Approximate values: calculated results with some random noise added.

For an O monovacancy complexed with a substitutional N impurity at the O site in alpha-aluminum oxide, approximate HSE06 hybrid DFT gives the complex binding energy (EF = Ev + Eg/2, energy released on pairing) as about 0.78 eV.
The approximate HSE06 hybrid DFT complex binding energy (n-type limit, EF = Ec, energy released on pairing) for a substitutional Zr impurity at the In site complexed with a substitutional Hf impurity at the In site in bixbyite indium(III) oxide (Ia-3) is about -0.20 eV.
Approximate HSE06 hybrid DFT | C on O's site next to S on O's site in monoclinic HfO2 (P21/c) (remark: C_O–S_O(+6) may not be converged; the host may rearrange around C_O(+6); C_O(+6) may not be converged; a level of C_O–S_O may be missing) | complex binding energy (C_O^+6 + S_O^0 → (C_O–S_O)^+6, energy released on pairing) | about 2.3 eV
Density functional theory with approximate r2SCAN meta-GGA puts the complex binding energy (Ca_Al^-1 + Ga_Al^0 → (Ca_Al–Ga_Al)^-1, energy released on pairing) for a substitutional Ga impurity at the Al site complexed with a substitutional Ca impurity at the Al site in sapphire (aluminum oxide) at about 0.29 eV.
The approximate r2SCAN meta-GGA functional places the complex binding energy (Ga_Ge^-1 + P_Ge^+1 → (Ga_Ge–P_Ge)^0, energy released on pairing) for a substitutional P dopant complexed with a substitutional Ga dopant in Ge (germanium) at about 0.26 eV.
The approximate r2SCAN meta-GGA complex binding energy (F_O^+1 + V_Zn^-2 → (F_O–V_Zn)^-1, energy released on pairing) for a Zn monovacancy complexed with a substitutional F impurity at the O site in ZnO (zinc oxide) is about 1.8 eV.
With exchange and correlation described by approximate HSE06 hybrid DFT, the complex binding energy (O_P^0 + Si_In^+1 + e⁻ → (O_P–Si_In)^0, energy released on pairing) for a substitutional Si impurity at the In site complexed with a substitutional O impurity at the P site in InP (indium phosphide) is 1.39 eV.
With the approximate HSE06 hybrid DFT functional, the complex binding energy (p-type limit, EF = Ev, energy released on pairing) for a substitutional C impurity at the As site complexed with a substitutional B impurity at the Ga site in GaAs (gallium arsenide) works out to about -0.4 eV.
Q: What is the approximate PBE0 complex binding energy (Ga_Ge^-1 + H_i^+1 → (Ga_Ge–H_i)^0, energy released on pairing) for a H interstitial defect complexed with a substitutional Ga impurity at the Ge site in rutile germania (P42/mnm)? A: about 0.45 eV.
For a Hf monovacancy complexed with a Si antisite on the Hf site in tetragonal HfSiO4 (hafnium silicate) (I41/amd) (remark: the host may rearrange around Si_Hf–v_Hf(+2); the host may rearrange around v_Hf(+2)), we find the approximate HSE06 hybrid DFT complex binding energy (Si_Hf^0 + V_Hf^+2 → (Si_Hf–V_Hf)^+2, energy released on pairing) to be 2.20 eV.
When a substitutional N impurity at the O site complexed with a substitutional C impurity at the O site in alpha-aluminum oxide (R-3c) (remark: the host may rearrange around C_O–N_O(+3)) is treated with approximate HSE06 hybrid DFT, the complex binding energy (C_O^+3 + N_O^0 → (C_O–N_O)^+3, energy released on pairing) is about 3.5 eV.
For the complex binding energy (Y_Al^0 + Zr_Al^+1 → (Y_Al–Zr_Al)^+1, energy released on pairing) of Y on Al's site next to Zr on Al's site in α-Al2O3 (R-3c), approximate r2SCAN meta-GGA yields about -0.35 eV.
Next is a substitutional Si impurity at the Hf site complexed with a substitutional La impurity at the Zr site in monoclinic ordered Hf0.5Zr0.5O2 (Pc, atomically ordered alloy) (remark: the host may rearrange around La_Zr–Si_Hf(+1)), where approximate HSE06 hybrid DFT puts the complex binding energy (La_Zr^0 + Si_Hf^+1 → (La_Zr–Si_Hf)^+1, energy released on pairing) at 0.85 eV.
Entry for an O monovacancy complexed with an O monovacancy in bixbyite yttria: approximate HSE06 hybrid DFT complex binding energy (Fermi level at the host's own trapped hole's level, energy released on pairing) = -0.95 eV.
The entry for a substitutional N impurity at the O site complexed with a substitutional F impurity at the O site in α-quartz germania (remark: the host may rearrange around F_O–N_O(+3); F_O–N_O(+3) may not be converged; the host may rearrange around N_O(+2)) records the approximate HSE06 hybrid DFT complex binding energy (Fermi level at the host's own trapped hole's level, energy released on pairing) as about -0.86 eV.
